ML-r2SCAN+rVV10 gives the AlP(110)/AgCd2GaS4(100) interface (remark: this method failed a lab check) a work per unit area to separate the interface into two free surfaces of 1.09 J/m^2.

ML-r2SCAN+rVV10 gives the Tl2BeF4(001)/YNbO4(010) interface (remark: this method failed a lab check) a work per unit area to separate the interface into two free surfaces of 0.56 J/m^2.

ML-r2SCAN+rVV10 predicts that the CaAg(111)/MnF2(100) interface (remark: this method failed a lab check) has a work per unit area to separate the interface into two free surfaces of 1.24 J/m^2.

ML-r2SCAN+rVV10 predicts that Pnnm RuAs2(001) on Fm-3m BaF2(111) (remark: this method failed a lab check) has a work per unit area to separate the interface into two free surfaces of 0.58 J/m^2.

ML-r2SCAN+rVV10 gives the cubic GeTe(110)/RbAlF4(001) interface (remark: this method failed a lab check) a work per unit area to separate the interface into two free surfaces of 0.17 J/m^2.

ML-r2SCAN+rVV10 gives the Si3Ge(112) [diamond structure (110)]/Cu(111) interface, fit 4 (remark: this method failed a lab check) a work per unit area to separate the interface into two free surfaces of 2.77 J/m^2.

ML-r2SCAN+rVV10 gives the Ag3Sn(100)/CsCl(110) interface, fit 3 (remark: this method failed a lab check) a work per unit area to separate the interface into two free surfaces of 0.35 J/m^2.

ML-r2SCAN+rVV10 predicts that the Au(110)/GaP(100) interface (remark: this method failed a lab check) has a work per unit area to separate the interface into two free surfaces of 1.95 J/m^2.

ML-r2SCAN+rVV10 predicts that the GaPO4(0001)/Ta2GaC(0001) interface (remark: this method failed a lab check) has a work per unit area to separate the interface into two free surfaces of 3.23 J/m^2.

ML-r2SCAN+rVV10 predicts that F-43m BeTe(110) on P21/c SrBiO3(010) (remark: this method failed a lab check) has a work per unit area to separate the interface into two free surfaces of 1.87 J/m^2.

ML-r2SCAN+rVV10 gives the cubic ZnS(110)/Ag2BaSnS4(001) interface (remark: this method failed a lab check) a work per unit area to separate the interface into two free surfaces of 0.39 J/m^2.

ML-r2SCAN+rVV10 predicts that the KI(100)/tetragonal YSi2(001) interface (remark: this method failed a lab check) has a work per unit area to separate the interface into two free surfaces of 0.33 J/m^2.